# Output of a DFT surrogate

With ML-r2SCAN meta-GGA, we obtain for Mg5Pd5Y2 (P4222, tetragonal) a cohesive energy of 3.76 eV/atom.
Calculations on Hg2PdBa3 (Pnma, orthorhombic) with ML-r2SCAN meta-GGA yield a cohesive energy of 2.45 eV/atom.
With ML-r2SCAN meta-GGA, we obtain for CaHfWO6 (Cc) a cohesive energy of 6.86 eV/atom.
With ML-r2SCAN meta-GGA, we obtain for Os4RuFe3 (Amm2, orthorhombic) a cohesive energy of 6.50 eV/atom.
Calculations on InAu2Pt9 (P4/mmm, tetragonal) with ML-r2SCAN meta-GGA yield a cohesive energy of 5.15 eV/atom.
With ML-r2SCAN meta-GGA, we obtain for Al6SrBa2O12 (R-3c, rhombohedral) a cohesive energy of 6.22 eV/atom.
Calculations on Bi2K (Pnnm, orthorhombic) with ML-r2SCAN meta-GGA yield a cohesive energy of 2.09 eV/atom.
Calculations on GaAu5Sr6 (Immm, orthorhombic) with ML-r2SCAN meta-GGA yield a cohesive energy of 3.26 eV/atom.
Calculations on CsZn3Cu2PS7 (P31) with ML-r²SCAN+rVV10 yield a cohesive energy of 3.51 eV/atom.
With ML-r2SCAN meta-GGA, we obtain for CrMn2Se3S (Cm, monoclinic) a cohesive energy of 3.78 eV/atom.
With ML-r2SCAN meta-GGA, we obtain for CaPbSb (C2/m) a cohesive energy of 3.09 eV/atom.
With ML-r2SCAN meta-GGA, we obtain for Ca2ClTaO6 (P21/m, monoclinic) a cohesive energy of 5.82 eV/atom.
Calculations on Ga2AgRh2 (P4/mbm, tetragonal) with ML-r2SCAN meta-GGA yield a cohesive energy of 4.32 eV/atom.
Calculations on RhSb2 (Cmce) with ML-r²SCAN+rVV10 yield a cohesive energy of 4.30 eV/atom.
Calculations on ZnAu2Rh9 (P4/mmm, tetragonal) with ML-r2SCAN meta-GGA yield a cohesive energy of 4.70 eV/atom.
With ML-r²SCAN+rVV10, we obtain for BiLa3Rb4S8 (R-3m, rhombohedral) a cohesive energy of 4.59 eV/atom.
With ML-r2SCAN meta-GGA, we obtain for CoHfY3CN4 (P-1, triclinic) a cohesive energy of 6.45 eV/atom.
Calculations on HfSi2C6O18 (I-43m, cubic) with ML-r²SCAN+rVV10 yield a cohesive energy of 6.23 eV/atom.
With ML-r²SCAN+rVV10, we obtain for Gd2Se2ICl (P4mm, tetragonal) a cohesive energy of 4.96 eV/atom.
Calculations on Nb3S2 (Ama2, orthorhombic) with ML-r2SCAN meta-GGA yield a cohesive energy of 5.99 eV/atom.
With ML-r2SCAN meta-GGA, we obtain for Al4InCuS8 (R3m, rhombohedral) a cohesive energy of 4.26 eV/atom.
With ML-r2SCAN meta-GGA, we obtain for Ca2Pd4SbGa3 (P-4m2, tetragonal) a cohesive energy of 3.94 eV/atom.
With ML-r²SCAN+rVV10, we obtain for LaKSe2 (Pnnm, orthorhombic) a cohesive energy of 4.71 eV/atom.
Calculations on GaNiBaAl (Pmmm, orthorhombic) with ML-r2SCAN meta-GGA yield a cohesive energy of 3.62 eV/atom.
Calculations on Bi2Ba3Te2O10 (P2/c, monoclinic) with ML-r²SCAN+rVV10 yield a cohesive energy of 4.68 eV/atom.
With ML-r2SCAN meta-GGA, we obtain for CdMgCa3O5 (Cm, monoclinic) a cohesive energy of 5.07 eV/atom.
Calculations on Sn4Co4LaY (P4/mmm, tetragonal) with ML-r2SCAN meta-GGA yield a cohesive energy of 4.22 eV/atom.
Calculations on InRh3Zr3 (Cmcm, orthorhombic) with ML-r2SCAN meta-GGA yield a cohesive energy of 5.88 eV/atom.
With ML-r2SCAN meta-GGA, we obtain for Ga3In2Mg (C2/c, monoclinic) a cohesive energy of 2.48 eV/atom.
With ML-r²SCAN+rVV10, we obtain for BaNa2RbBr5 (Pc, monoclinic) a cohesive energy of 3.47 eV/atom.
With ML-r2SCAN meta-GGA, we obtain for Cu4Sr2Sb3As (P-4m2, tetragonal) a cohesive energy of 3.49 eV/atom.
Calculations on Hf6Zr2Sn7S3 (Cmcm) with ML-r2SCAN meta-GGA yield a cohesive energy of 5.27 eV/atom.